ML-r2SCAN gives hexagonal Sc2CAu (P63/mmc, No. 194) a stiffness matrix element C44 of 35.7 GPa.
ML-r2SCAN predicts that tetragonal GaIrFeTi (I-4m2, No. 119) has a stiffness matrix element C44 of 128.8 GPa.
ML-r2SCAN predicts that orthorhombic AlTa2Si3 (Amm2, No. 38) has a stiffness matrix element C44 of 130.2 GPa.
ML-r2SCAN gives tetragonal CuMoNbHf (P4mm, No. 99) a stiffness matrix element C44 of 41.7 GPa.
ML-r2SCAN+U gives tetragonal Cr2BiCaO6 (P42/mmc, No. 131) a stiffness matrix element C44 of 94.3 GPa.
ML-r2SCAN predicts that tetragonal Ni20Ga4V3Hf (I4/mmm, No. 139) has a stiffness matrix element C44 of 125.1 GPa.
ML-r2SCAN+rVV10 predicts that SrSiPtSb2 (I4/mmm) has a stiffness matrix element C44 of 27.0 GPa.
ML-r2SCAN predicts that tetragonal CuNaPO4 (I-4, No. 82) has a stiffness matrix element C44 of 28.7 GPa.